Properties predicted by machine learning (not calculations).

Cs3SnMn2Cl9 (P-3m1) by ML-r²SCAN+U+rVV10 → electron mass (in the ab plane) 0.75 m_e
RhLa$_2$Te (R-3m, rhombohedral) by ML-r²SCAN+rVV10 → cohesive energy with spin-orbit coupling 5.33 eV/atom
AlMg$_2$AgTe$_4$ (I-42m, tetragonal), interstitial bromine ($\mathrm{Br_{i}}$) by ML-r²SCAN+rVV10, against HSE06's band edges → defect's deepest level, from the nearer band edge 0.97 eV
NbP(001) on top of Mo(100) by ML-r²SCAN+rVV10 → contact potential 0.28 eV
Si$_3$CuO$_6$ (P-1, triclinic), (1-10) surface plane by ML-r2SCAN → filled surface states above valence top 0.264 eV
HfNbSeAs (P63mc) by ML-r2SCAN → daylight through a 10 nm film 30.1 %
VWP4 (Cm) by ML-r2SCAN → Debye temperature 583 K
NaCl(100) on top of ErNiSb(110), fit 2 by ML-r²SCAN+rVV10 → interface dipole -1.65 eV
MgCuGdSe$_3$ (P2$_1$/m, monoclinic), at T = 300 K by ML-r2SCAN → frequency below which heat is carried (50%) 34.7 cm-1
SrGeCl$_2$ (R3m, rhombohedral) by ML-r²SCAN+rVV10 shifted to the HSE06 gap → onset of direct absorption at 10 per μm 2.75 eV
VBaSe$_4$ (P-1, triclinic) by ML-r²SCAN shifted to the HSE06 gap → refractive index at 589 nm (along c) 3.21
GePd7Te2 (I4/mmm) by ML-r2SCAN → interband ε2 (0.5 eV) 66
CuMgSe$_2$O$_8$ (P2$_1$/c, monoclinic) by ML-r²SCAN shifted to the HSE06 gap → refractive index at 589 nm 1.76
W$_2$MgTeO$_9$ (P2$_1$, monoclinic) by ML-r2SCAN → universal anisotropy index 0.86
InHg$_2$AgSe$_4$ (I-42m, tetragonal) by ML-r²SCAN+rVV10 → cohesive energy with spin-orbit coupling 2.58 eV/atom
AlZnAsTe (R3m, rhombohedral) by ML-r²SCAN+rVV10 and r²SCAN → electron polaron mass 0.142 m_e